Surrogate-model predictions

{"formula": "monoclinic hafnium dioxide", "sg": "P2_1/c", "case": "Li_{Hf}-La_{Hf}", "xc": "surrogate HSE06", "binding energy ((La_{Hf}-Li_{Hf}) (q = -2) formed from La_{Hf} (q = -1) + Li_{Hf} (q = -1), energy cost of separating the pair) [eV]": 0.87}
{"formula": "4H-carborundum", "sg": "P6_3mc", "case": "Nb_{Si}-Ge_{Si}", "xc": "ML-HSE06", "binding energy (Fermi level at the valence band maximum, energy cost of separating the pair) [eV]": 0}